Surrogate-model predictions for possibly hypothetical materials (not first-principles results):

Formula & Functional & Remark & Interfacial work of separation [J/m^2] \\
\hline
Fm-3m ThP(100) on P3221 SiO2(01-11) & ML-r2SCAN+rVV10 & this method failed a lab check & 1.62 \\
Cmcm LaRh(010) on R-3m PdCoO2(0001), fit 2 & ML-r2SCAN+rVV10 & this method failed a lab check & 3.99 \\
Sb$_{2}$S$_{3}$(100) covered by Ta$_{2}$Te$_{3}$(20$\bar{1}$) & ML-r2SCAN+rVV10 & this method failed a lab check & 0.24 \\
ZnSiO$_{3}$(110) covered by K$_{2}$O(111) & ML-r2SCAN+rVV10 & this method failed a lab check & 0.50 \\
NdN(100) covered by AgScO$_{2}$(01$\bar{1}$2) & ML-r2SCAN+rVV10 & this method failed a lab check & 1.01 \\
Pm-3m LaSn3(110) on P-3m1 SrMg2As2(0001) & ML-r2SCAN+rVV10 & this method failed a lab check & 0.93 \\
Pnma SrH2(001) on P213 PtAl(110) & ML-r2SCAN+rVV10 & this method failed a lab check & 1.90 \\
Ca$_{2}$SnO$_{4}$(010) covered by CuAl(001) & ML-r2SCAN+rVV10 & this method failed a lab check & 2.52 \\
tetragonal YSi$_{2}$(001) covered by MoSe$_{2}$(0001) & ML-r2SCAN+rVV10 & this method failed a lab check & 0.41 \\
Pt$_{2}$Si(100) covered by LiF(100) & ML-r2SCAN+rVV10 & this method failed a lab check & 0.40 \\
KN$_{3}$(112) covered by Sc$_{5}$Ge$_{3}$(10$\bar{1}$0) & ML-r2SCAN+rVV10 & this method failed a lab check & 1.25 \\
Fm-3m YH2(111) on I-42d SiO2(101) & ML-r2SCAN+rVV10 & this method failed a lab check & 2.37 \\
ZrB$_{2}$(10$\bar{1}$1) covered by ScB$_{12}$(100), fit 3 & ML-r2SCAN+rVV10 & this method failed a lab check & 3.95 \\
ZnAs$_{2}$(100) covered by SrHBr(001) & ML-r2SCAN+rVV10 & this method failed a lab check & 0.26 \\
I41/amd ScVO4(100) on I4/mmm Na2HgO2(001) & ML-r2SCAN+rVV10 & this method failed a lab check & 0.42 \\
R-3m RbHoS2(10-14) on I4/mmm Pr2O2Te(102) & ML-r2SCAN+rVV10 & this method failed a lab check & 0.91 \\
P63/mmc Ti2AlN(0001) on Fd-3m Ge(100) & ML-r2SCAN+rVV10 & this method failed a lab check & 3.49 \\
Ba$_{2}$MgWO$_{6}$(100) covered by BeTe(100), fit 3 & ML-r2SCAN+rVV10 & this method failed a lab check & 1.74 \\
hexagonal MoTe$_{2}$(0001) covered by Sb$_{2}$S$_{3}$(101) & ML-r2SCAN+rVV10 & this method failed a lab check & 0.24 \\
Si$_{2}$N$_{2}$O(010) covered by InSb(110) & ML-r2SCAN+rVV10 & this method failed a lab check & 0.99 \\
La$_{4}$Ti$_{3}$O$_{12}$(0001) covered by LaMg(110) & ML-r2SCAN+rVV10 & this method failed a lab check & 1.96 \\
Pr$_{2}$O$_{2}$Se(0001) covered by Ru(0001) & ML-r2SCAN+rVV10 & this method failed a lab check & 1.52 \\
SrO(100) covered by BaMg$_{2}$As$_{2}$(0001) & ML-r2SCAN+rVV10 & this method failed a lab check & 0.86 \\
cubic PbTiO$_{3}$(110) covered by SrPd$_{2}$(110), fit 2 & ML-r2SCAN+rVV10 & this method failed a lab check & 1.80 \\